* boron trioxide (B2O3) (space group Cmc21): ML-r2SCAN transverse sound velocity 6.56 km/s
* C5H12CuKN2S (space group P-1): ML-r2SCAN+rVV10 transverse sound velocity 1.85 km/s
* ScPdCuAu (space group P4mm): ML-r2SCAN transverse sound velocity 1.99 km/s
* Hf5NbPd2 (space group P-4m2): ML-r2SCAN transverse sound velocity 1.89 km/s
* Na3TlNp2Te6 (space group C2/m): ML-r2SCAN+rVV10 transverse sound velocity 1.59 km/s
* CaSi2SbPt9 (space group F-43m): ML-r2SCAN transverse sound velocity 1.88 km/s
* V8Cr2Pd (space group C2/m): ML-r2SCAN transverse sound velocity 2.94 km/s
* Y2NiCu3Al4 (space group P-4m2): ML-r2SCAN transverse sound velocity 2.80 km/s
* SmMn4Co8 (space group I4/mmm): ML-r2SCAN transverse sound velocity 2.81 km/s
* Rb9La3Ge4Te4 (space group P4mm): ML-r2SCAN transverse sound velocity 1.54 km/s
* Pd4AuGaP (space group P4/mmm): ML-r2SCAN transverse sound velocity 2.00 km/s
* Ti2LaSi2 (space group C2/c): ML-r2SCAN transverse sound velocity 3.57 km/s
* PdCr3O9 (space group C2/c): ML-r2SCAN transverse sound velocity 2.45 km/s
* Al2Te4O11 (space group P21/c): ML-r2SCAN transverse sound velocity 2.88 km/s
* Mg3NiIr2 (space group Cmmm): ML-r2SCAN transverse sound velocity 2.61 km/s
* Np5Po4 (space group I4/m): ML-r2SCAN transverse sound velocity 1.35 km/s
* CaCu6Sb2 (space group P4/mmm): ML-r2SCAN transverse sound velocity 1.63 km/s
* Sn24H38Cu4I6Ta4O4 (space group P-1): ML-r2SCAN+rVV10 transverse sound velocity 1.28 km/s
* BaCaZnAsP (space group Cmc21): ML-r2SCAN+rVV10 transverse sound velocity 2.67 km/s
* Hf3ZrN4 (space group P3m1): ML-r2SCAN transverse sound velocity 3.78 km/s
* Ca3YPd8 (space group R3m): ML-r2SCAN transverse sound velocity 2.24 km/s
* CsGe2(AsO4)3 (space group R-3c): ML-r2SCAN transverse sound velocity 3.51 km/s
* La2LiCu (space group P21/m): ML-r2SCAN transverse sound velocity 1.47 km/s
* TiNbPt6 (space group P21212): ML-r2SCAN transverse sound velocity 2.38 km/s
* Y3Mg3PdCuGa (space group P-6): ML-r2SCAN transverse sound velocity 2.41 km/s
* Ti9Nb3Os4 (space group Imm2): ML-r2SCAN transverse sound velocity 2.71 km/s
* YAuSi2 (space group Cmcm): ML-r2SCAN transverse sound velocity 2.55 km/s
* Sc2Pd2ZnIn3 (space group C222): ML-r2SCAN transverse sound velocity 2.20 km/s
* KTiPd2Si4 (space group Immm): ML-r2SCAN transverse sound velocity 2.87 km/s
* RhZn2Ga (space group P21/m): ML-r2SCAN transverse sound velocity 2.32 km/s
* Y2SbO5F (space group P21/c): ML-r2SCAN transverse sound velocity 3.62 km/s
* Fe3Hf (space group P63/mmc): ML-r2SCAN transverse sound velocity 2.79 km/s